Task: estimate the ML-DFT (r2SCAN) result for the Ti-Sn-Pd compound Ti8Sn2Pd5 (space group No. 191).
Answer: resistivity ρ at 300 K 86 micro-ohm cm

Q: What does ML-HSE06 + spin-orbit coupling give for the AlAs0.375P0.375Sb0.25/In0.3125Al0.6875As interface grown on In0.125Ga0.875As(110) (remark: this method failed a lab check)?
A: The conduction band offset of In0.3125Al0.6875As with respect to AlAs0.375P0.375Sb0.25 is 0.19 eV.

Task: estimate the ML-r²SCAN+rVV10 result for the (100) surface of Tl6SBr4 (space group P4/mnc) (from the bulk band edges).
Answer: E_vac − E_VBM 4.90 eV

Task: estimate the ML-r²SCAN+rVV10 with HSE06 band edges result for a cubic YH2(111)/cubic InAs(100) Schottky contact (remark: this method failed a lab check).
Answer: barrier height Φ_Bn -0.37 eV

Q: What does ML-r²SCAN and r²SCAN+rVV10 give for Mn2 O3 S2 Zn3 (space group No. 17)?
A: The high-frequency dielectric constant ε_∞ is 4.98.

Q: What does ML-DFT (r2SCAN) give for the protactinium vanadium oxide PaVO4 (space group No. 65) (temperature: 300)?
A: The isotropic average of the lattice thermal conductivity tensor at 300 K without isotopic disorder (phonon Boltzmann equation, r2SCAN meta-GGA) is 12.4 W m⁻¹ K⁻¹.

Q: What does ML-HSE06 + spin-orbit coupling give for the AlAs/Si0.0625Ge0.84375Sn0.09375 interface grown on Si0.75Ge0.25(001) (remark: this method failed a lab check)?
A: The valence band offset of AlAs with respect to Si0.0625Ge0.84375Sn0.09375 is -1.38 eV.

Task: estimate the ML-DFT (r2SCAN) result for Hf3Ag on top of a-ZrO2, with 7 O/nm² at the interface (remark: a learned potential made the glass).
Answer: unrelaxed work of separation 3.81 J/m²